A fitted model's guesses for possibly hypothetical materials (not calculations)

hexagonal Sr₅V₃S₁₃ (P6₃/m) by ML-DFT-r2SCAN → average linear thermal expansion coefficient at 300 K 17 ppm/K
CaSi3 (Cmcm) by ML-r²SCAN, quasi-harmonic to first order → α_V/3 at 300 K (r2SCAN) 16 ppm/K
tetragonal BaCo₄Pt₂ (P4₂/mnm) by ML-r²SCAN, quasi-harmonic to first order → α_V/3 at 300 K (r2SCAN) 15 ppm/K
monoclinic hafnium(IV) selenite (P2₁/c) by ML-r²SCAN, quasi-harmonic to first order → α_V/3 at 300 K (r2SCAN) 8 ppm/K
Cu3Au-type InNi₃ by ML-r²SCAN, quasi-harmonic to first order → α_V/3 at 300 K (r2SCAN) 13 ppm/K
Mg6CdSnSe9 (P1) by ML-r²SCAN, quasi-harmonic to first order → α_V/3 at 300 K (r2SCAN) 6 ppm/K
orthorhombic Ba₂YGaTe₅ (Cmc2₁) by ML-DFT-r2SCAN → average linear thermal expansion coefficient at 300 K 14 ppm/K
PmBO3 (Pnma) by ML-r²SCAN, quasi-harmonic to first order → α_V/3 at 300 K (r2SCAN) 11 ppm/K